crystal & symmetry & theory & remark & result \\
\hline
WSeO & P6$_{3}$mc & ML-G0W0 with spin-orbit coupling & - & estimated bandgap energy 1.52 eV \\
Fm-3m HoN(100) covered by Pm-3m LaMg(110) & - & ML-r2SCAN+rVV10 with HSE06 band edges & this method failed a lab check; 4f levels left out & n-type SBH -0.31 eV \\